Rough figures, taken from calculations and perturbed at random.

Method: approximate dielectric-dependent hybrid with spin–orbit coupling; property: band offset CBM(β-In₀.₂₅Ga₁.₇₅O₃) − CBM(β-Al₁.₅In₀.₅O₃); structure: the interface of β-(AlₓIn₁₋ₓ)₂O₃ (x = 0.75) with β-(InₓGa₁₋ₓ)₂O₃ (x = 0.125), strained to β-Al₀.₂₅In₀.₂₅Ga₁.₅O₃ (010); value: -1.08 eV.
Turning to the 1L-GeS/WSi₂(110) interface (remark: the sheet didn't stay whole), the approximate r2SCAN+rVV10 unrelaxed work of separation W_sep amounts to about 1.7 J m-2.
Turning to a vacancy–Si defect pair (Vac_O–Si_Hf) in HfSiO₄ (I4₁/amd), the approximate hybrid DFT (HSE06) metastable (2+/1+) double donor level below the conduction band amounts to 2.63 eV.
According to approximate LDA (Quantum ESPRESSO, on a learned potential's structure), the GB segregation energy E_seg per defect for a (101̄1) Ru GB with Cl solute occupying the substitutional site with less free volume equals -1.7 eV.
Our approximate r2SCAN+rVV10 with HSE06 band edges estimate of the band offset VBM(BiClTe) − VBM(Mg(OH)₂) for 1L-Mg(OH)₂/1L-BiClTe (remark: this method failed a lab check: barrier for holes) is about -0.33 eV.
Using approximate r2SCAN+rVV10 with HSE06 band edges, we find that the band offset CBM(InP) − CBM(MoS₂) for an InP(111)B [F4̄3m]/MoS₂(0001) [R3m] junction is 0.7 eV.
[approximate DFT (r2SCAN)] The site energy w.r.t. the main interface site (substitutional, bulk-like Si) for the Si/Si₀.₇₅Ge₀.₂₅(001) heterostructure with Pb replacing an interfacial Ge or Si atom (2D concentration of 1.66×10¹⁴ atoms per cm²) (remark: the alloy is an ordered stand-in) is 0.0 eV.
